Nb$_2$Fe$_{19}$Co$_2$Mo$_5$ in Amm2, No. 38 by ML-GGA-PBEsol => size of the spin polarisation at Fermi level 8 %
Ca$_6$P$_3$As in R-3, No. 148 by ML-r2SCAN+rVV10 => Young's modulus 38 GPa